Approximate values: calculated results with some random noise added.

Property: charge-state transition level (-1/+1) referenced to the VBM; system: the Si_In-O_i associate in cubic indium sesquioxide; approximate PBE0 value: about 2.2 eV.
In the case of a potassium niobate/LaAlxSc1−xO3 (x = 0.25) heterostructure, coherently strained to (001)-oriented KNbO3, the valence band offset ΔEv (positive if lower in LaAl0.25Sc0.75O3) from approximate dielectric-dependent hybrid with spin–orbit coupling is about -0.10 eV.
Note that the approximate HSE06 association energy (energy released on pairing) for neutral defects for Ca on Hf's site next to Ta on Hf's site in monoclinic HfO2 (P21/c) (remark: the host may rearrange around Ca_Hf(0)) is about 2.95 eV.
The impurity energy at the interface relative to the Si interior that approximate HSE06 assigns to Bi substituting for Ge or Si at the Si0.75Ge0.25/Si(001) heterointerface (1.69×10¹⁴ cm⁻²) (remark: the alloy is an ordered stand-in) is -0.02 eV.
If you need the electron barrier height for molybdenum diboride (01-12) deposited on indium monoselenide (0001) (P-6m2) (remark: this method failed a lab check: a barrier's change between two metals on one substrate), approximate r2SCAN+rVV10 with HSE06 band edges gives -0.1 eV.
